Learned estimates of DFT results for real and hypothetical materials (not simulated directly)

When Bi₂CaSe₄ (space group Cmcm, no. 63) is calculated with ML-r2SCAN+rVV10, the electron effective mass is 0.229 m0.
When ordered Zn₀.₇₅Cd₀.₂₅Se (space group Pnma, no. 62) is calculated with ML-r2SCAN+rVV10, without spin-orbit coupling, over all directions, the electron effective mass is 0.138 m0.
When BaPb2TeO6 (space group P21/c) is calculated with ML-r2SCAN meta-GGA, the electron effective mass is 0.92 m0.
We ran ML-r2SCAN meta-GGA on MgAu₂F₁₂ (space group C2/c, no. 15) and found that its electron effective mass is 4.7 m0.
When Bi2Cu2O5 (space group Iba2) is calculated with ML-r2SCAN+rVV10, the electron effective mass is 2.8 m0.
We ran ML-r2SCAN+rVV10 on Sr8Ca4BeCd2Te15 (space group P3) and found that its electron effective mass is 0.45 m0.
We ran ML-r2SCAN+rVV10 on cisplatin (Pt(NH₃)₂Cl₂) and found that its electron effective mass is 1.21 m0.
When Sr₂GaSbO₆ (space group P2₁/m, no. 11) is calculated with ML-r2SCAN meta-GGA, the electron effective mass is 0.34 m0.
We ran ML-r2SCAN+U on Y₂ScVO₆ (space group R3, no. 146) and found that its electron effective mass is 14.6 m0.
When Cd₃VCl₈ (space group R3̄m, no. 166) is calculated with ML-r2SCAN+U+rVV10, the electron effective mass is 0.43 m0.
When Ba₆ZnGeTe₃S₅ (space group P1̄, no. 2) is calculated with ML-r2SCAN+rVV10, the electron effective mass is 0.77 m0.
When Si₁₈H₁₈N₈NiO₂ (space group P1̄, no. 2) is calculated with ML-r2SCAN+rVV10, the electron effective mass is 3.8 m0.
We ran ML-r2SCAN meta-GGA on Rb₃WH₇ (space group Fmm2, no. 42) and found that its electron effective mass is 1.26 m0.
We ran ML-r2SCAN+rVV10 on RbAgCaCl₄ (space group P2₁/m, no. 11) and found that its electron effective mass is 0.50 m0.
We ran ML-r2SCAN+rVV10 on Ra₃Sn₂O₅S₂ (space group P3̄m1, no. 164) and found that its electron effective mass is 0.202 m0.
We ran ML-r2SCAN+rVV10 on CsLa2AgSe4 (space group R3m) and found that its electron effective mass is 0.91 m0.